ML-DFT-r2SCAN gives La4GaC3 (10-10) in P63/mmc, no. 194 a surface energy γ of 0.72 J/m^2.
ML-DFT-r2SCAN gives Zr3Y on amorphous Al2O3 (remark: a learned potential made the glass) an unrelaxed work of separation of 3.60 J/m^2.
ML-DFT-r2SCAN gives La2PtSi in P21/m, no. 11 an estimated band-gap energy of 0.00 eV.
ML-HSE06 on a learned potential's paths gives V_Sr migration in SrSnO3 in Pm-3m, no. 221 (ion charge: 2, path: the easiest) a barrier height for migration of 3.52 eV.
ML-DFT-r2SCAN predicts that La2AuIn7 in P4mm, no. 99 has a plasma frequency ω_p of 2.93 eV.
ML-r2SCAN+rVV10 gives amorphous germanium-arsenic-antimony-selenium (17 at.% Ge, 17 at.% As, 19 at.% Sb and 47 at.% Se) (remark: a learned potential made the glass) a dens. of 4.86 g/cm3.
ML-r2SCAN+rVV10 gives a-Al21.1La16.3Mg3.3O59.3 (remark: a learned potential made the glass) a dens. of 4.66 g/cm3.
ML-r2SCAN+rVV10 with HSE06 band edges gives matlockite-type lead fluorobromide (001) on titanium dioxide (101) [P42/mnm] an E_v(film) - E_v(substrate) of -0.01 eV.
ML-DFT-r2SCAN gives BaLu2S4 (100) in Pnma, no. 62 a VBM depth below vacuum of 4.37 eV.
ML-r2SCAN+U gives the (001) surface of Cr2V4O13 in P21/c (from the bulk band edges) a VBM depth below vacuum of 7.57 eV.
ML-DFT-r2SCAN gives Na3LiAg4Cl8 in R-3m, no. 166 an effective mass of holes of 2.13 mₑ.
ML-r2SCAN with hybrid band edges predicts that the 4H-SiC–a-Sr0.9Al0.1O1.05 interface (remark: a learned potential made the glass; this method failed a lab check) has a conduction-band offset ΔE_c (barrier for electrons) of -0.41 eV.